Neural-network predictions for materials that may not exist

With ML-r2SCAN, we obtain for Sc10Cu3Ir5Pt2 (R3) an estimated band gap of 0.00 eV.